Every entry in this file is a machine-learned estimate of what the listed functional would return, not a calculated or measured result. Some random noise has been added.

Within the surrogate HSE06 approximation, the defect-pair binding energy (all species neutral, positive for attraction) for the nearest-neighbour pair of the Cr-on-Ge substitution and an empty Si lattice site in SiGe, ordered as zinc blende (the real alloy is random) takes the value 1.71 eV.
In surrogate HSE06, the pair binding energy associated with the 1NN complex of a single Hf interstitial with Bi on a host lattice site in Ge (remark: all defects neutral) is 0.32 eV.
With surrogate HSE06, the neutral-state binding energy for a single W atom replacing Ge immediately neighbouring one Au atom in an interstitial position in SiGe, ordered as zinc blende (the real alloy is random) is 1.2 eV.
If you need the total vacancy-dopant binding energy for the vacancy-centred As2SiV cluster in Ge (remark: all defects neutral), surrogate HSE06 gives 3.1 eV.
